* Pt(111)/NaCl(100) Schottky contact: ML-r²SCAN+rVV10 with HSE06 band edges (remark: this method failed a lab check) n-type SBH 3.41 eV
* RuO₂(100)/Y₃Al₅O₁₂(110) Schottky contact: ML-r²SCAN+rVV10 with HSE06 band edges (remark: this method failed a lab check) n-type SBH 3.99 eV
* Ru₅Si₃(010)/Li₂O(111) Schottky contact: ML-r²SCAN+rVV10 with HSE06 band edges (remark: this method failed a lab check) n-type SBH 3.97 eV
* Ti₅Te₄(110)/WO₃(001) Schottky contact: ML-r²SCAN+rVV10 with HSE06 band edges (remark: this method failed a lab check) n-type SBH -0.72 eV
* Pt(100)/ZnIn₂Se₄(100) Schottky contact, fit 2: ML-r²SCAN+rVV10 with HSE06 band edges (remark: this method failed a lab check) n-type SBH 0.93 eV
* Fe₂B(001)/cubic LaAlO₃(110) Schottky contact: ML-r²SCAN+rVV10 with HSE06 band edges (remark: this method failed a lab check) n-type SBH 0.94 eV
* Mo₂C(010)/Al₆Ge₅(112̄0) Schottky contact: ML-r²SCAN+rVV10 with HSE06 band edges (remark: this method failed a lab check) n-type SBH 0.65 eV
* CoGa₃(100)/AlN(0001)A Schottky contact: ML-r²SCAN+rVV10 with HSE06 band edges (remark: this method failed a lab check) n-type SBH 2.69 eV
* NiAl(110)/InSe(0001) [P6̄m2] Schottky contact: ML-r²SCAN+rVV10 with HSE06 band edges (remark: this method failed a lab check) n-type SBH -0.04 eV
* Pt₃Ge(101)/GeSb₂Te₄(0001) Schottky contact: ML-r²SCAN+rVV10 with HSE06 band edges (remark: this method failed a lab check) n-type SBH 0.08 eV
* NbAs(101)/AlN(112̄0) Schottky contact, fit 2: ML-r²SCAN+rVV10 with HSE06 band edges (remark: this method failed a lab check) n-type SBH 2.67 eV
* β-W(100)/As₂SO₆(001) Schottky contact: ML-r²SCAN+rVV10 with HSE06 band edges (remark: this method failed a lab check) n-type SBH 2.79 eV
* HoTe(100)/GaP(110) Schottky contact: ML-r²SCAN+rVV10 with HSE06 band edges (remark: this method failed a lab check; 4f levels left out) n-type SBH 1.15 eV
* Imm2 Cu2SnTe3(010) on Imma MgB7(001): ML-r²SCAN+rVV10 with HSE06 band edges (remark: this method failed a lab check) n-type SBH 0.91 eV
* Ag(111)/ZrGeTe₄(010) Schottky contact: ML-r²SCAN+rVV10 with HSE06 band edges (remark: this method failed a lab check) n-type SBH 0.34 eV
* Pm-3m ScAl3(100) on P-43m Cu3TaSe4(100): ML-r²SCAN+rVV10 with HSE06 band edges (remark: this method failed a lab check) n-type SBH 0.71 eV